CuInS2 in R-3m, (10-17) surface, from the bulk band edges | ML-HSE06 | ionisation energy: 6.0 eV
SbAs3Se6 in #11, Se vacancy, in the growth regime where the defect forms most readily | ML-r2SCAN+rVV10 with HSE06 band edges (remark: further charges may be stable) | defect formation energy E^f for a mid-gap Fermi level: 0.9 eV
Zn7Rh4La3 in #12 | ML-r²SCAN | ħω_p: 3.3 eV
Pb2NiCo in #11, (011)-oriented surface | an ML model of the study of adsorption in HSE06 (starting from r2SCAN's structures) | HSE06 adsorption energy of S: -1.0 eV